Values estimated by a neural network for known or invented materials

At the ML-r2SCAN+rVV10 with HSE06 band edges level, Cu2ZnGeS4(110) deposited on Cu3NbS4(110) shows a valence offset (film less substrate) of 0.03 eV.

At the ML-r2SCAN+rVV10 with HSE06 band edges level, monoclinic HfO2(11-1) deposited on TeO2(101) shows a valence offset (film less substrate) of -0.43 eV.

At the ML-r2SCAN+rVV10 with HSE06 band edges level, YScO3(001) deposited on V2O5(001) shows a valence offset (film less substrate) of 1.53 eV.

According to ML-r2SCAN+rVV10 with HSE06 band edges, MgO(100) deposited on CuInSe2(110), coincidence cell 2 has a valence offset (film less substrate) of -1.61 eV.

According to ML-r2SCAN+rVV10 with HSE06 band edges, Pnma BiF3(101) on I-42m Cu2ZnGeS4(001) has a valence offset (film less substrate) of -3.95 eV.

At the ML-r2SCAN+rVV10 with HSE06 band edges level, Sb2S3(100) deposited on cubic GaN(110) shows a valence offset (film less substrate) of 0.75 eV.

At the ML-r2SCAN+rVV10 with HSE06 band edges level, I41/a CaZnF4(001) on Imma NiFe2O4(010) [spinel (110)], fit 2 shows a valence offset (film less substrate) of -3.48 eV.

At the ML-r2SCAN+rVV10 with HSE06 band edges level, SrTiO3(110) deposited on rhombohedral MoS2(0001) shows a valence offset (film less substrate) of -1.56 eV.

According to ML-r2SCAN+rVV10 with HSE06 band edges, CsAuCl3(001) deposited on Nb2O5(001) has a valence offset (film less substrate) of 3.07 eV.

According to ML-r2SCAN+rVV10 with HSE06 band edges, R-3 CaPdF6(01-12) on Pm-3m BaSnO3(100), fit 2 has a valence offset (film less substrate) of -2.25 eV.

According to ML-r2SCAN+rVV10 with HSE06 band edges, 4H SiC(11-20) deposited on NaTcO4(001) [I41/a] has a valence offset (film less substrate) of 2.70 eV.

At the ML-r2SCAN+rVV10 with HSE06 band edges level, ZnGa2O4(110) deposited on monoclinic Ga2O3(100) shows a valence offset (film less substrate) of -0.50 eV.